Crystal  Space group  Functional  E_f [eV per atom]
Ca₇Si₈O₂₃  Aea2, no. 41  ML-hybrid DFT (HSE06)  -3.1
Na2FeO3  P-1  ML-r2SCAN+U  -1.6
RbNaCeF6  P-31c  ML-r2SCAN+rVV10  -3.6
Mn₃Fe₆Ir₃Ga₄  Cm, no. 8  ML-DFT (r2SCAN)  -0.2